Machine-learning estimates, not calculations

With estimated r2SCAN+rVV10, we obtain for the tetragonal YSi2(103)/V(110) interface a separation work of 3.46 J/m2.
With estimated r2SCAN+rVV10, we obtain for the LaB6(111)/BaPbO3(110) interface (remark: this method failed a lab check: work of separation) a separation work of 3.11 J/m2.
With estimated r2SCAN+rVV10, we obtain for the Fe3O4(100)/In4Se3(010) interface (remark: this method failed a lab check: work of separation) a separation work of 0.55 J/m2.
With estimated r2SCAN+rVV10, we obtain for P-4m2 AlInP2(100) [zincblende (110)] on R-3m CuInO2(11-20) a separation work of 1.38 J/m2.